Estimated by a model fitted to DFT

Compound, Method, Remark, Separation work [J m⁻²]
P6/mmm SrAg5(10-10) on C2/m NbSb2(20-1), ML-r2SCAN+rVV10, -, 1.81
Pbcn Rh2O3(010) on Ama2 Sr2GeSe4(010), ML-r2SCAN+rVV10, -, 1.12
Pnma FeB (210)/Pnma SrHfO3 (010) junction, ML-r2SCAN+rVV10, this method failed a lab check: work of separation, 1.33
Fm-3m Co2MnAl (111)/Fm-3m Co2FeAl (111) junction, ML-r2SCAN+rVV10, -, 6.4
Imm2 Cu2GeTe3 (010)/P63/mmc Ti2AlN (0001) junction, ML-r2SCAN+rVV10, -, 2.77
P42/mnm Ti2N(110) on Ibam Ba2ZnBi2(010), ML-r2SCAN+rVV10, this method failed a lab check: work of separation, 1.45
Pn-3m Ag2O (100)/Fm-3m Li3Sb (100) junction, ML-r2SCAN+rVV10, -, 2.82
P42/mnm FeGa3 (001)/Fm-3m KF (100) junction, ML-r2SCAN+rVV10, -, 0.42